compound  symmetry  case  method  remark  (-1/0) acceptor level above the valence band [eV]
Al$_3$ZnON$_3$  P1, #1  point defect C$_{N}$  ML-DFT-HSE06  further charges may be stable  1.53
cubic zinc peroxide  -  point defect N$_{O}$  ML-r2SCAN with HSE06 band edges  further charges may be stable  2.06
Ti$_2$Sr$_3$O$_7$  I4/mmm, #139  point defect Zn$_{Ti}$  ML-r2SCAN with HSE06 band edges  further charges may be stable  0.74
indium antimonate  P2$_1$/c, #14  point defect C$_{Sb}$  ML-DFT-HSE06  further charges may be stable  1.25
PdSn$_2$Sr$_3$F$_{18}$  Imm2, #44  point defect Va$_{Pd}$  ML-DFT-HSE06  further charges may be stable  2.12
CdNa$_6$Cl$_8$  Fm$\bar{3}$m, #225  point defect Cu$_{Cd}$  ML-r2SCAN with HSE06 band edges  further charges may be stable  3.21
CsK$_2$HoP$_2$O$_8$  P$\bar{3}$m1, #164  point defect N$_{O}$  ML-r2SCAN with HSE06 band edges  further charges may be stable; 4f levels left out  2.78
MoO3  P21/m  N on O's site  ML-DD-RSH-CAM  further charges may be stable  2.89
germanium diselenide  Fdd2, #43  point defect As$_{Ge}$  ML-r2SCAN+rVV10 with HSE06 band edges  further charges may be stable  1.46
Ag3NbS4  P-43m  Mo on Nb's site  ML-r2SCAN+rVV10 with HSE06 band edges  further charges may be stable  2.18
CdInSbTe  R3m  Mg on In's site  ML-DFT-HSE06  further charges may be stable  0.01
aluminum tantalate  I4$_1$md, #109  point defect N$_{O}$  ML-DFT-HSE06  further charges may be stable  1.57
GaInAs$_2$  P$\bar{4}$m2, #115  point defect Fe$_{Ga}$  ML-r2SCAN+rVV10 with HSE06 band edges  further charges may be stable  0.45
Ag2MgGeO4  I-4  Al on Ge's site  ML-r2SCAN with HSE06 band edges  further charges may be stable  1.19
NbCu$_2$KSe$_4$  Ama2, #40  point defect Cd$_{Cu}$  ML-r2SCAN+rVV10 with HSE06 band edges  further charges may be stable  1.73
La$_5$Hf$_2$O$_{17}$Se$_3$F  P$\bar{1}$, #2  point defect O$_{F}$  ML-DFT-HSE06  further charges may be stable  0.96
CaGaO$_4$B  Ccc2, #37  point defect Ga$_{B}$  ML-DFT-HSE06  further charges may be stable  5.66
SiS2  Fdd2  B on Si's site  ML-r2SCAN+rVV10 with HSE06 band edges  further charges may be stable  1.31
RhCuO$_2$  R$\bar{3}$m, #166  Rh-site vanadium  ML-r2SCAN with HSE06 band edges  further charges may be stable  1.97
Sr7NbSi4O17H  Pc  O on H's site  ML-DFT-HSE06  further charges may be stable  2.06
YSeF  P21/m  Eu on Y's site  ML-r2SCAN with HSE06 band edges  further charges may be stable  1.43
Cu4SiP8  I41/a  Se on P's site  ML-DFT-HSE06  further charges may be stable  1.55
IrTe$_6$Br$_3$  R$\bar{3}$c, #167  point defect Se$_{Br}$  ML-r2SCAN+rVV10 with HSE06 band edges  further charges may be stable  0.49
arsenic trisulfide  P2$_1$/c, #14  point defect O$_{As}$  ML-r2SCAN+rVV10 with HSE06 band edges  further charges may be stable  1.26
BeSiAsN  I212121  Tb on Si's site  ML-r2SCAN with HSE06 band edges  further charges may be stable; 4f levels left out  0.30
zincblende magnesium sulfide  -  point defect F$_{S}$  ML-DFT-HSE06  further charges may be stable  3.87
NaKH$_2$F$_4$  C2/m, #12  point defect Va$_{F}$  ML-DD-RSH-CAM  further charges may be stable  9.34
wurtzite-stannite MgCu$_2$SiS$_4$  -  point defect La$_{Mg}$  ML-r2SCAN with HSE06 band edges  further charges may be stable  2.54
lanthanum calcium oxyborate  Cm, #8  point defect Va$_{O}$  ML-DFT-HSE06  further charges may be stable  5.57
WOBr4  I4  Lu on W's site  ML-DFT-HSE06  further charges may be stable  0.29
Ca3AlP3  Pnma  Ca on Al's site  ML-DFT-HSE06  further charges may be stable  0.11
Ba2B4Se13  P21/c  P on Se's site  ML-DD-RSH-CAM  further charges may be stable  1.10